Estimated by a model fitted to DFT

[surrogate HSE06] monoclinic HfO2, Te on O's site next to interstitial N: binding energy (positive if they attract) (Te_O(+2) + N_i(+1) → Te_O–N_i(+3)) = 0.88 eV